# Values estimated by a neural network for materials that may not exist

Crystal, Functional, Remark, Work per unit area to separate the interface into two free surfaces [J m⁻²]
P63/mmc NiAs(10-10) on Pm-3n Nb3Te(100), ML-r²SCAN+rVV10, this method failed a lab check, 2.92
P63/mmc Ru(10-10) on Cmcm CaPtO3(001), ML-r²SCAN+rVV10, this method failed a lab check, 2.81